Calculated results with some random noise added

- 4H-carborundum (P63mc), pair made of a Be-for-Si substitution and a Sc-for-Si substitution: approximate HSE (remark: Be_Si–Sc_Si can rearrange into a lower defect) complex binding energy for Be_Si (q = -1) + Sc_Si (q = 0) ⇌ (Be_Si–Sc_Si) (q = -1) (> 0 is attractive) 1.17 eV
- monoclinic HfO2 (P21/c), Ta on Hf's site next to interstitial N: approximate HSE (remark: Ta_Hf–N_i can rearrange into a lower defect) (3−/4−) defect level above the top of the valence band 5.38 eV
- monoclinic ordered Hf0.5Zr0.5O2 (Pc), pair made of a La-for-Hf substitution and a Ta-for-Hf substitution, ordered alloy structure: approximate HSE (remark: some electrons of La_Hf–Ta_Hf(-4) may be the host's own; some electrons of La_Hf–Ta_Hf(-5) may be the host's own; La_Hf–Ta_Hf(-5) may not be converged) (4−/5−) defect level below the bottom of the conduction band 0.05 eV
- wurtzite aluminium nitride (P63mc), pair made of an Y-for-Al substitution and a Zr-for-Al substitution: approximate HSE (0/1−) defect level below the bottom of the conduction band 0.32 eV